# Output of a DFT surrogate for materials that may not exist (not simulated directly)

With ML-r2SCAN+U, we obtain for MnNpO4 [Cmmm, no. 65] a B/G of 2.6.
Calculations on Sc3Zn23In3Ag3Sn6 [Pbam] with ML-DFT-r2SCAN yield a B/G of 2.2.
Calculations on K4CdF6 [R-3c, no. 167] with ML-DFT-r2SCAN yield a B/G of 2.1.
With ML-DFT-r2SCAN, we obtain for CoAuRu2 [P4/mmm, no. 123] a B/G of 2.4.
With ML-DFT-r2SCAN, we obtain for AgPd5S8 [F-43m] a B/G of 4.8.
With ML-r2SCAN+U, we obtain for LiCrF4 [P21/c] a B/G of 1.7.
With ML-DFT-r2SCAN, we obtain for Fe3Si4MoPt3 [Pnma, no. 62] a B/G of 2.3.
Calculations on ordered YMg0.5Zn0.5 [P4/mmm, no. 123] with ML-DFT-r2SCAN yield a B/G of 1.8.
With ML-DFT-r2SCAN, we obtain for La2NiPt3Zn4 [P-4m2] a B/G of 5.0.
With ML-DFT-r2SCAN, we obtain for N2NbAl [I4, no. 79] a B/G of 1.7.
Calculations on BiRhAgO6 [P-31c, no. 163] with ML-DFT-r2SCAN yield a B/G of 2.9.
With ML-r2SCAN+U, we obtain for Yb2NiRuO6 [C2/m, no. 12] a B/G of 2.5.
With ML-DFT-r2SCAN, we obtain for Y2Ir4GeB3 [P-4m2, no. 115] a B/G of 2.7.
With ML-DFT-r2SCAN, we obtain for CuGe2Sb2 [R-3m, no. 166] a B/G of 2.6.
Calculations on Zr2Ta4Al3Si15 [Pmm2] with ML-DFT-r2SCAN yield a B/G of 1.23.
With ML-r2SCAN+rVV10, we obtain for GaSnTaO6 [P-1, no. 2] a B/G of 2.1.
With ML-DFT-r2SCAN, we obtain for Th2Pt [I4/mcm, no. 140] a B/G of 3.9.
With ML-DFT-r2SCAN, we obtain for CaRhIr [Imma] a B/G of 2.5.
Calculations on Y2Al4Ag2PdAu3 [Amm2, no. 38] with ML-DFT-r2SCAN yield a B/G of 2.6.
Calculations on Zn5Rh3 [I-4m2, no. 119] with ML-DFT-r2SCAN yield a B/G of 2.6.
With ML-DFT-r2SCAN, we obtain for SrPd2O4 [P3m1, no. 156] a B/G of 3.2.
With ML-DFT-r2SCAN, we obtain for La3HfV4Ir16 [Cm, no. 8] a B/G of 2.3.
With ML-DFT-r2SCAN, we obtain for Ca2Os3Ge [R-3m, no. 166] a B/G of 2.8.
With ML-DFT-r2SCAN, we obtain for Sn4Ni3S [Cmmm] a B/G of 2.1.
With ML-DFT-r2SCAN, we obtain for ScPd2Al4 [P4/mmm] a B/G of 2.3.
With ML-DFT-r2SCAN, we obtain for BaCa2Si2Ge2Au [Amm2, no. 38] a B/G of 1.5.
Calculations on LaHI2 [Pm] with ML-r2SCAN+rVV10 yield a B/G of 1.6.
With ML-r2SCAN+rVV10, we obtain for ordered SrTe0.8Se0.2 [I4/mmm, no. 139] a B/G of 1.6.
With ML-DFT-r2SCAN, we obtain for LaYSb4 [C2/m, no. 12] a B/G of 1.8.
Calculations on SrZn(CO3)2 [Pmc2_1, no. 26] with ML-DFT-r2SCAN yield a B/G of 2.8.
Calculations on Zr2Ni3Al5 [R3m, no. 160] with ML-DFT-r2SCAN yield a B/G of 1.6.
With ML-r2SCAN+rVV10, we obtain for C10H14BrMnN5O5 [P-1, no. 2] a B/G of 2.5.